These calculated values have been blurred a little, so none is exact

bixbyite Y2O3, Si_{Y}-Ca_{Y} complex
functional: approximate hybrid DFT (HSE06)
(+1/0) defect level below the bottom of the conduction band: 4.43 eV